Estimates for ideal, clean interfaces

* AlAs(110) (F-43m) with a FeCo(110) (Pm-3m) overlayer: estimated r²SCAN+rVV10 (remark: this method failed a lab check: work of separation) ideal work of separation (W_sep) 2.34 J/m²